Surrogate-model predictions

We ran ML-estimated r2SCAN+rVV10 on B<sub>13</sub>C<sub>2</sub>(01-12) grown on strontium chloride (111) (remark: this method failed a lab check: work of separation) and found that its ideal work of separation (W<sub>sep</sub>) is 0.87 J/m^2.
We ran ML-estimated r2SCAN+rVV10 on strontium(10-10) grown on KPrS<sub>2</sub>(0001) (remark: this method failed a lab check: work of separation) and found that its ideal work of separation (W<sub>sep</sub>) is 0.59 J/m^2.
When Fm-3m Rh(100) on R3m MoS2(0001) is calculated with ML-estimated r2SCAN+rVV10 (remark: this method failed a lab check: work of separation), the ideal work of separation (W<sub>sep</sub>) is 1.99 J/m^2.
We ran ML-estimated r2SCAN+rVV10 on ditantalum silicide (112) grown on ScPt<sub>3</sub>(111) and found that its ideal work of separation (W<sub>sep</sub>) is 4.37 J/m^2.
When Zr<sub>3</sub>AlN(001) grown on ruthenium aluminide (100) is calculated with ML-estimated r2SCAN+rVV10, the ideal work of separation (W<sub>sep</sub>) is 5.63 J/m^2.
When lithium zinc phosphide (110) grown on AlInAs<sub>2</sub>(112) [zincblende (110)] is calculated with ML-estimated r2SCAN+rVV10, the ideal work of separation (W<sub>sep</sub>) is 1.48 J/m^2.
When aluminum diboride (0001) grown on 6H silicon carbide (10-10) is calculated with ML-estimated r2SCAN+rVV10 (remark: this method failed a lab check: work of separation), the ideal work of separation (W<sub>sep</sub>) is 3.6 J/m^2.
We ran ML-estimated r2SCAN+rVV10 on lanthanum yttrium oxide (001) grown on rhombohedral copper aluminum oxide (01-12) and found that its ideal work of separation (W<sub>sep</sub>) is 1.68 J/m^2.
When Fm-3m Cu(110) on Pm-3m NdHg(111) is calculated with ML-estimated r2SCAN+rVV10, the ideal work of separation (W<sub>sep</sub>) is 2.42 J/m^2.
We ran ML-estimated r2SCAN+rVV10 on yttrium fluoride (010) grown on MgSe<sub>2</sub>(110) and found that its ideal work of separation (W<sub>sep</sub>) is 0.65 J/m^2.
When the silver(001)/YB-terminated yttrium diboride (11−21) (aluminium diboride type) interface is calculated with ML-estimated r2SCAN+rVV10 (remark: this method has passed no lab check, and failed one on pairs that react), the separation work is 1.94 J/m^2.
When Nb<sub>3</sub>Te(111) grown on gallium phosphide (111)B is calculated with ML-estimated r2SCAN+rVV10 (remark: this method failed a lab check: work of separation), the ideal work of separation (W<sub>sep</sub>) is 3.17 J/m^2.